Neural-network predictions for known or invented materials:

We ran ML-r²SCAN+rVV10 with HSE06 band edges on P63mc BeO(11-20) on Pnma SrGd2O4(001), fit 2 (remark: 4f levels left out) and found that its valence offset (film less substrate) is -1.29 eV. We ran ML-r²SCAN+rVV10 on the SnSe monolayer/Pd(110) interface and found that its unrelaxed work of separation is 3.11 J/m².